# Neural-network predictions for possibly hypothetical materials

CaZnSe2 [P-4m2] by ML-r²SCAN+rVV10 → electron band mass 0.24 m₀